crystal  space group  case  method  remark  result
Cl1 O3 Sc1 Se1  P2/c  -  ML-r²SCAN+rVV10  -  hole mass 2.90 m_e
W2Te3  P-31c  (11-22) surface  an ML model of the study of adsorption in HSE06 (starting from r²SCAN's structures)  -  adsorption energy of F by HSE06 -0.13 eV
Bi2 O4 Sr1  C2/m  point defect F(O), in the growth that favours it most  ML-r²SCAN+rVV10 with HSE06 band edges  further charges may be stable  formation energy with Fermi level in mid gap -0.08 eV
GaN with an a-Si0.7Hf0.3O2 overlayer  -  -  ML-r²SCAN with hybrid band edges  a learned potential made the glass; this method failed a lab check  electron barrier 3.46 eV
Ni(111) on KBr(110) (rock salt structure)  -  -  ML-r²SCAN+rVV10 with HSE06 band edges  -  electron barrier 2.10 eV
Ca2 O16 Si7 (100)  P-4b2  from the bulk band edges  ML-HSE06  -  ionization potential 8.75 eV
amorphous Al75Ta25 oxide  -  -  an ML model of a learned potential  -  density 4.56 g/cm³
H2 O3 Zr1  P21/c  -  ML-r²SCAN  -  shear modulus 52 GPa
F8 Sc2 Sr1  C2/m  point defect V(Sc)  ML-r²SCAN with HSE06 band edges  further charges may be stable  transition level above valence band (+1/0) 1.31 eV
interface between TiP and ZnS (001)  -  -  ML-r²SCAN  -  interface energy 0.59 J/m²
Ga2 Ir3 W1  P63/mmc  -  ML-r²SCAN, quasi-harmonic to first order  -  mean linear thermal expansion at 300 K by r2SCAN 7.9 10⁻⁶/K
SrTiO3/Bi0.5La0.5ScO3 on a (001) PbTiO3 substrate  -  -  an ML model of a dielectric-dependent hybrid with spin–orbit coupling  this method failed a lab check  electron barrier from the first layer into the second 0.96 eV
P3 Sb2 Te9 (11-1)  P21/c  -  ML-RPBE  -  adsorption energy of CO by RPBE -0.04 eV
Hf12NiSi3  Pmmm  (111) surface  ML-r²SCAN  -  surface energy 1.98 J/m²
CoSi2 (110) contact to arsenene monolayer  -  -  ML-r²SCAN+rVV10 with HSE06 band edges  this method failed a lab check  electron barrier 0.74 eV
BaSn4  Cmcm  (101) surface  ML-r²SCAN  -  adsorption energy of NH3 by r2SCAN -0.66 eV
Sb2Te3  C2/m  Te migration by the interstitial mechanism, path: the easiest  ML-r²SCAN+rVV10 on a learned potential's paths  -  migration barrier 0.22 eV
X2 oxyorthosilicate-type Y2SiO5 (001)–Y (0001) interface  -  -  ML-r²SCAN+rVV10 with HSE06 band edges  -  electron barrier 1.84 eV
Ag6 Bi1 O3 Pb2 Te6  P2/m  -  ML-r²SCAN  -  resistivity at 300 K 103 μΩ cm
stack of two V2NiSe6 monolayers  -  -  ML-r²SCAN+rVV10  this method failed a lab check  work of separation 0.365 J/m²
Bi31 Gd1 O16 Te32  P4mm  -  ML-r²SCAN+rVV10  -  shear modulus 22.8 GPa
amorphous silicon magnesium boron oxide (Si0.75Mg0.21B0.04O1.77)  -  -  ML-r²SCAN with HSE06's shift  a learned potential made the glass; this method failed a lab check  estimated Tauc gap 6.66 eV
Ag1 Li2 Mg1 (331)  F-43m  -  ML-r²SCAN+rVV10  -  surface energy 0.84 J/m²
Au3 Bi4 Y3  I-43d  point defect V(Au)  ML-HSE06  further charges may be stable  transition level above valence band (0/-1) 0.00 eV
Ga1 La1 Mg1 O4  P1  point defect V(O)^×, O-rich  ML-r²SCAN  -  defect formation energy 4.83 eV
interface between ScGe and diamond (001)  -  -  ML-r²SCAN with HSE06 band edges  this method failed a lab check  electron barrier 4.04 eV
Ga2 Pt3 Y1  P63/mmc  -  ML-r²SCAN  -  estimated band gap 0.00 eV
Fe2 Pt3 Zn4 Zr3  Pmma  -  ML-r²SCAN, from the Fermi surface  -  mean plasma frequency 2.39 eV
Li1 O4 Rb2 Ta1  Pm-3n  -  ML-PBE0  -  estimated band gap 6.44 eV
rhombohedral perovskite-type LaAlO3 (10−14)–Pt (111) interface  -  -  ML-r²SCAN+rVV10 with HSE06 band edges  -  electron barrier 2.38 eV
body-centered cubic vanadium  -  dilute Al impurity  ML-r²SCAN  -  heat of solution from its element -0.75 eV
Bi12 C1 O20  I23  -  ML-r²SCAN  without LO-TO splitting  top optical phonon 1137 cm⁻¹